Machine-learning estimates, not calculations

{"compound": "P-3m1 SrMg2Sb2(0001) on P63/mmc K3Bi(10-10)", "method": "ML-predicted r2SCAN+rVV10", "work of separation [J/m2]": 0.48}
{"compound": "Pm-3m TiTc(110) on I-42d CuGaSe2(101)", "method": "ML-predicted r2SCAN+rVV10", "remark": "this method failed a lab check: work of separation", "work of separation [J/m2]": 2.23}
{"compound": "CrB-type NiB (010)/NiAs-type RhTe (10-10) stack", "method": "ML-predicted r2SCAN+rVV10", "work of separation [J/m2]": 1.21}
{"compound": "orthorhombic Mo2C (010)/hexagonal Mg (0001) stack", "method": "ML-predicted r2SCAN+rVV10", "work of separation [J/m2]": 2.88}
{"compound": "orthorhombic CrB (010)/hexagonal LaSeF (10-10) stack", "method": "ML-predicted r2SCAN+rVV10", "remark": "this method failed a lab check: work of separation", "work of separation [J/m2]": 0.74}
{"compound": "Pnma SrNbO3(100) on P21/c Ca3WO6(010)", "method": "ML-predicted r2SCAN+rVV10", "remark": "this method failed a lab check: work of separation", "work of separation [J/m2]": 2.8}
{"compound": "fcc Au (111)/antifluorite Na2Te (110) stack", "method": "ML-predicted r2SCAN+rVV10", "remark": "this method failed a lab check: work of separation", "work of separation [J/m2]": 0.89}
{"compound": "Pt3Sn (111) on top of Ti-ended CaTiO3 (010) (orthorhombic perovskite structure)", "method": "ML-predicted r2SCAN+rVV10", "remark": "this method failed a lab check: a work of adhesion's change between two substrates", "work of separation [J/m2]": 1.27}
{"compound": "tetragonal SrGa4 (101)/pyrite-type PdAs2 (111) stack", "method": "ML-predicted r2SCAN+rVV10", "work of separation [J/m2]": 2.04}
{"compound": "Pnnm PtGe2(110) on Fm-3m Au(100)", "method": "ML-predicted r2SCAN+rVV10", "work of separation [J/m2]": 2.04}
{"compound": "P63mc MoN(11-20) on Fd-3m LaPt2(111)", "method": "ML-predicted r2SCAN+rVV10", "work of separation [J/m2]": 3.39}
{"compound": "CoAl(110) on CoSi2(111) (fluorite structure)", "method": "ML-predicted r2SCAN+rVV10", "remark": "this method has passed no lab check, and failed one on pairs that react", "work of separation [J/m2]": 3.65}
{"compound": "L12 HfIr3 (100)/cubic AlP (100) stack", "method": "ML-predicted r2SCAN+rVV10", "remark": "this method failed a lab check: work of separation", "work of separation [J/m2]": 4.63}
{"compound": "tetragonal AgInS2 (110)/perovskite LaLuO3 (100) stack", "method": "ML-predicted r2SCAN+rVV10", "work of separation [J/m2]": 1.15}
{"compound": "orthorhombic Ca2Ge (100)/cubic InSb (100) stack", "method": "ML-predicted r2SCAN+rVV10", "work of separation [J/m2]": 1.2}
{"compound": "bcc Li (100)/cubic RbBr (100) stack", "method": "ML-predicted r2SCAN+rVV10", "remark": "this method failed a lab check: work of separation", "work of separation [J/m2]": 0.24}
{"compound": "P63/mmc AlTi4N3(0001) on Im-3m Fe(100)", "method": "ML-predicted r2SCAN+rVV10", "work of separation [J/m2]": 5.02}
{"compound": "tetragonal FePt (001)/cubic BaSnO3 (100) stack", "method": "ML-predicted r2SCAN+rVV10", "remark": "this method failed a lab check: work of separation", "work of separation [J/m2]": 2.25}
{"compound": "P21/m TaSe3(10-1) on P-3m1 MgI2(0001)", "method": "ML-predicted r2SCAN+rVV10", "remark": "this method failed a lab check: work of separation", "work of separation [J/m2]": 0.18}
{"compound": "Cmcm Gd3NbO7(100) on F-43m InAs(110)", "method": "ML-predicted r2SCAN+rVV10", "work of separation [J/m2]": 1.04}
{"compound": "orthorhombic Co2Si (101)/L12 VIr3 (110) stack", "method": "ML-predicted r2SCAN+rVV10", "work of separation [J/m2]": 5.36}
{"compound": "tetragonal WSi2 (110)/orthorhombic PtGe2 (010) stack", "method": "ML-predicted r2SCAN+rVV10", "work of separation [J/m2]": 2.35}
{"compound": "I4/mcm W2B(001) on C2/m Ni3Sn4(001)", "method": "ML-predicted r2SCAN+rVV10", "work of separation [J/m2]": 4.08}
{"compound": "tetragonal ScPO4 (110)/tetragonal InPS4 (100) stack", "method": "ML-predicted r2SCAN+rVV10", "work of separation [J/m2]": 0.29}